Estimated by a model fitted to DFT

## tetragonal W5Si3(101) grown on tetragonal V5Si3(101)
ML-estimated r²SCAN+rVV10 results
work of separation W_sep: 5.6 J m-2

## C40 NbGe2(10-10) grown on C15 ScNi2(110)
ML-estimated r²SCAN+rVV10 results
work of separation W_sep: 4.15 J m-2

## Al(111)/RuB2(110) interface
ML-estimated r²SCAN+rVV10 results
remark: this method has passed no lab check, and failed one on pairs that react
work of separation W_sep: 2.83 J m-2

## Hf(0001) on MgGa2O4(001) (spinel structure)
ML-estimated r²SCAN+rVV10 results
remark: this method failed a lab check: a work of adhesion's change between two substrates
work of separation W_sep: 2.28 J m-2

## tetragonal TiGa3(112) grown on monoclinic Ni3Sn4(100)
ML-estimated r²SCAN+rVV10 results
work of separation W_sep: 2.73 J m-2

## cubic Mg2Sn(111) grown on cubic ZnSe(111)B
ML-estimated r²SCAN+rVV10 results
work of separation W_sep: 1.25 J m-2

## MAX-phase V2GaC(0001) grown on cubic ZrMo2(111)
ML-estimated r²SCAN+rVV10 results
work of separation W_sep: 5.27 J m-2

## orthorhombic Rb2S3(010) grown on tetragonal Ca4Sb2O(001)
ML-estimated r²SCAN+rVV10 results
work of separation W_sep: 0.41 J m-2

## tetragonal Zr2Si(001) grown on hexagonal CrSi2(10-10)
ML-estimated r²SCAN+rVV10 results
remark: this method failed a lab check: work of separation
work of separation W_sep: 4.25 J m-2

## Au(001) on CdF2(111) (fluorite structure)
ML-estimated r²SCAN+rVV10 results
remark: this method failed a lab check: a work of adhesion's change between two substrates
work of separation W_sep: 0.63 J m-2

## rhombohedral Ni3C(11-23) grown on tetragonal CuAlS2(103)
ML-estimated r²SCAN+rVV10 results
remark: this method failed a lab check: work of separation
work of separation W_sep: 2.14 J m-2

## orthorhombic InGaN2(110) [wurtzite (10-10)] grown on orthorhombic BaSiO3(001)
ML-estimated r²SCAN+rVV10 results
work of separation W_sep: 1.41 J m-2

## cubic ScSe(100) grown on trigonal Er2O2Se(01-11)
ML-estimated r²SCAN+rVV10 results
remark: this method failed a lab check: work of separation
work of separation W_sep: 1.22 J m-2

## bcc Li(111) grown on tetragonal TaO2(100)
ML-estimated r²SCAN+rVV10 results
work of separation W_sep: 1.41 J m-2

## monoclinic Sr2Ru3O10(100) grown on hexagonal Cr2AlC(10-10)
ML-estimated r²SCAN+rVV10 results
work of separation W_sep: 2.49 J m-2

## fcc Al(111) grown on tetragonal MoSi2(101)
ML-estimated r²SCAN+rVV10 results
work of separation W_sep: 2.37 J m-2

## Fm-3m Rh(111) on P-3m1 Co2AlSi2(0001)
ML-estimated r²SCAN+rVV10 results
work of separation W_sep: 4.58 J m-2

## half-Heusler TaRuSb(100) grown on cubic GeTe(110)
ML-estimated r²SCAN+rVV10 results
work of separation W_sep: 1.82 J m-2

## R-3m CaUO4(01-12) on Fm-3m LiH(100)
ML-estimated r²SCAN+rVV10 results
work of separation W_sep: 0.73 J m-2

## orthorhombic VB(010) grown on orthorhombic YSi(010)
ML-estimated r²SCAN+rVV10 results
work of separation W_sep: 2.67 J m-2

## trigonal HfTe2(0001) grown on cubic LuRh2(111)
ML-estimated r²SCAN+rVV10 results
work of separation W_sep: 1.48 J m-2

## pyrochlore Bi2Ir2O7(111) grown on hexagonal MoTe2(0001)
ML-estimated r²SCAN+rVV10 results
remark: this method failed a lab check: work of separation
work of separation W_sep: 0.66 J m-2

## orthorhombic MoO3(100) grown on cubic KCl(110)
ML-estimated r²SCAN+rVV10 results
work of separation W_sep: 0.2 J m-2

## cubic V3Si(110) grown on cubic TiIr3(110)
ML-estimated r²SCAN+rVV10 results
work of separation W_sep: 7.08 J m-2